# Properties predicted by machine learning (not calculations)

With ML-DFT (r2SCAN), we obtain for a neutral Se vacancy in HfCSe (P4/nmm) (Se-rich) an E<sub>f</sub> of 3.32 eV.
With ML-DFT (r2SCAN), we obtain for a neutral H vacancy in Ni2Pd2H (P4/mmm) (H-rich) an E<sub>f</sub> of 0.62 eV.
With ML-DFT (r2SCAN), we obtain for a neutral V vacancy in V2Zn (P42/mnm) (V-rich) an E<sub>f</sub> of 2.17 eV.
Calculations on a neutral La vacancy in BaLaAgS3 (Pnma) (La-rich) with ML-DFT (r2SCAN) yield an E<sub>f</sub> of 8.67 eV.
With ML-DFT (r2SCAN), we obtain for a neutral Nb vacancy in Li2TaNbO6 (R3) (Nb-rich) an E<sub>f</sub> of 14.81 eV.
Calculations on a neutral O vacancy in AgCd2ScO4 (I-42m) (O-rich) with ML-DFT (r2SCAN) yield an E<sub>f</sub> of 3.03 eV.
Calculations on a neutral Tc monovacancy in rhombohedral sodium technetium oxide (NaTcO<sub>2</sub>) (R-3m, no. 166) (Tc-rich limit) with ML-DFT (r2SCAN) yield an E<sub>f</sub> of 0.29 eV.
With ML-DFT (r2SCAN), we obtain for a neutral B monovacancy in hexagonal La<sub>3</sub>BSi<sub>5</sub> (P-62c, no. 190) (B-rich limit) an E<sub>f</sub> of 0.69 eV.